ML estimates for possibly hypothetical materials (not first-principles results):

| formula | symmetry | case | method | work function [eV] |
|---|---|---|---|---|
| BaSrGaHg₂Pd | Pmmn, no. 59 | (010) slab | ML-r2SCAN | 2.73 |
| PtSbI | P4₂/mmc, no. 131 | (001) slab | ML-r2SCAN+rVV10 | 5.34 |